Surrogate-model predictions

Compound  Theory  Remark  Work of separation [J m-2]
TiSi2(010) (Fddd) deposited on L12 Ni3Si(100)  estimated r2SCAN+rVV10  -  4.78
trigonal Ti3O(0001) deposited on orthorhombic Ge2ON2(100)  estimated r2SCAN+rVV10  this method failed a lab check: work of separation  4.74
rhombohedral BaSiF6(11-20) deposited on InSe(0001) (P6_3/mmc)  estimated r2SCAN+rVV10  -  0.2
Fm-3m Th(110) on P6/mmm NdGa2(10-12)  estimated r2SCAN+rVV10  -  2.31
tetragonal WSi2(101) deposited on face-centered cubic Pt(111)  estimated r2SCAN+rVV10  -  4.49
film of Ir(001) on NaTaO3(010) (orthorhombic perovskite structure)  estimated r2SCAN+rVV10  this method failed a lab check: a work of adhesion's change between two substrates  0.96
tetragonal TiAl3(101) deposited on tetragonal Cr5B3(001)  estimated r2SCAN+rVV10  -  4.43
tetragonal MoO2(100) deposited on tetragonal ThOSe(001)  estimated r2SCAN+rVV10  this method failed a lab check: work of separation  0.3
Cmc21 Si2N2O(110) on R-3m BaSiF6(10-10)  estimated r2SCAN+rVV10  -  0.92
hexagonal ZnO(11-20) deposited on tetragonal CuAlS2(101)  estimated r2SCAN+rVV10  -  1.2
R-3m Sb(0001) on Pnnm CrB4(101)  estimated r2SCAN+rVV10  -  1.25
face-centered cubic Al(110) deposited on monoclinic Y2Si2O7(110)  estimated r2SCAN+rVV10  this method failed a lab check: work of separation  0.94